formula & symmetry & case & theory & surface energy [J m⁻²] \\
\hline
W2Pt4Ca2SrBa6 & #47 & (120) facet & ML-DFT-r2SCAN & 0.4 \\
ScAsTe & Pnma & (103) surface & ML-r2SCAN+rVV10 & 0.8 \\
AlInO3 & #15 & (22-1) facet & ML-DFT-r2SCAN & 1.3 \\
NiBe15Se16 & #229 & (310) facet & ML-DFT-r2SCAN & 0.6 \\
InRhNiTi & #119 & (110) facet & ML-DFT-r2SCAN & 1.8 \\
ScSrAsO & #26 & (010) facet & ML-DFT-r2SCAN & 0.8 \\
GaLa7Sb2N2 & #139 & (103) facet & ML-r2SCAN+rVV10 & 1.0 \\
Co6V2Ti2Sr7O21 & #123 & (100) facet & ML-DFT-r2SCAN & 1.2 \\
Dy2TeO6 & #15 & (101) facet & ML-DFT-r2SCAN & 1.1 \\
Ga8Mg3 & #12 & (11-2) facet & ML-DFT-r2SCAN & 0.5 \\
C2H10BGa & P1 & (1-11) surface & ML-r2SCAN+rVV10 & 0.1 \\
SnSb3Se6 & #11 & (100) facet & ML-r2SCAN+rVV10 & 0.2 \\
Pt4Pd3B3 & #186 & (21-30) facet & ML-DFT-r2SCAN & 1.6 \\
RhTa2Ti & #99 & (111) facet & ML-DFT-r2SCAN & 2.6 \\
Ti24Zn11CdO60 & #44 & (100) facet & ML-r2SCAN+rVV10 & 1.2 \\
GaBr & I-4 & (301) surface & ML-r2SCAN+rVV10 & 0.2 \\
InB4As5 & #82 & (312) facet & ML-r2SCAN+rVV10 & 1.1 \\
Re2Se3O & #2 & (001) facet & ML-r2SCAN+rVV10 & 0.2 \\
AsSb3Se6 & R3 & (01-15) surface & ML-r2SCAN+rVV10 & 0.3 \\
Ta2TlRbTe2O12 & #44 & (011) facet & ML-DFT-r2SCAN & 1.0 \\
VY3N4 & Cmmm & (201) surface & ML-DFT-PBEsol & 1.0 \\
Au2Zr2Ta5 & #12 & (010) facet & ML-DFT-r2SCAN & 2.1 \\
Pd3V5 & #140 & (321) facet & ML-DFT-PBEsol & 2.4 \\
Ti6AlO3 & #194 & (0001) facet & ML-DFT-r2SCAN & 1.9 \\
Co2Pt & Cmcm & (110) surface & ML-DFT-r2SCAN & 2.1 \\
CoWHf & #74 & (103) facet & ML-DFT-r2SCAN & 2.8 \\
CsNb2P2PbO11 & #2 & (101) facet & ML-DFT-PBEsol & 0.4 \\
Ti3As4 & #129 & (110) facet & ML-DFT-r2SCAN & 0.8 \\
TlSc3N & #62 & (101) facet & ML-DFT-r2SCAN & 1.6 \\
TiZn2O4 & #148 & (3-1-21) facet & ML-DFT-r2SCAN & 1.0 \\
AlAsO4 & #33 & (010) facet & ML-r2SCAN+rVV10 & 1.0 \\
AlIrDy & #189 & (11-20) facet & ML-DFT-r2SCAN & 1.5 \\